Predictions of a model fitted to DFT for real and hypothetical materials

ML-r²SCAN+rVV10 predicts that melt-quenched amorphous Si0.55B0.26Li0.11P0.08O1.74 (remark: a learned potential made the glass) has a ΔE_form of -2.77 eV atom⁻¹.

ML-r²SCAN gives amorphous Ni60Si16Ta14Zr10 (remark: a learned potential made the glass) a ΔE_form of -0.37 eV atom⁻¹.

ML-r²SCAN+rVV10 gives melt-quenched amorphous Hf0.48La0.24Sr0.21Ba0.07O1.6 (remark: a learned potential made the glass) a ΔE_form of -3.63 eV atom⁻¹.

ML-r²SCAN+rVV10 predicts that amorphous Zn73Zr14In13 oxide (remark: a learned potential made the glass) has a ΔE_form of -1.95 eV atom⁻¹.

ML-r²SCAN+rVV10 predicts that melt-quenched amorphous Se0.46Mg0.43Al0.11 (remark: a learned potential made the glass) has a ΔE_form of -1.25 eV atom⁻¹.

ML-r²SCAN+rVV10 gives melt-quenched amorphous B0.84N0.16 (1.759 g/cc) (remark: a learned potential made the glass) a ΔE_form of 0.00 eV atom⁻¹.

ML-r²SCAN+rVV10 gives melt-quenched amorphous Y0.38La0.31Al0.16B0.15Ox (remark: a learned potential made the glass) a ΔE_form of -3.57 eV atom⁻¹.

ML-r²SCAN gives a-Co0.38Fe0.29P0.18Nb0.15 (remark: a learned potential made the glass) a ΔE_form of -0.18 eV atom⁻¹.

ML-r²SCAN gives amorphous W48Ni18B28Zn6 (remark: a learned potential made the glass) a ΔE_form of 0.08 eV atom⁻¹.

ML-r²SCAN+rVV10 predicts that melt-quenched amorphous Ca0.41B0.34Si0.25O1.42 (remark: a learned potential made the glass) has a ΔE_form of -3.03 eV atom⁻¹.

ML-r²SCAN+rVV10 predicts that melt-quenched amorphous O0.63H0.14Si0.12Fe0.11 (2.920 g/cc) (remark: a learned potential made the glass) has a ΔE_form of -1.70 eV atom⁻¹.

ML-r²SCAN+rVV10 gives melt-quenched amorphous Zn0.65Te0.35O1.35 (remark: a learned potential made the glass) a ΔE_form of -1.44 eV atom⁻¹.